Learned estimates of DFT results for known or invented materials (not simulated directly)

crystal  symmetry  theory  remark  result
TaB2–6H-SiC(000-1) interface  -  ML-r²SCAN with HSE06 band edges  this method failed a lab check  p-type barrier height 2.56 eV
Zr3O3N2  Cm  ML-HSE  -  predicted band gap including spin-orbit coupling 4.06 eV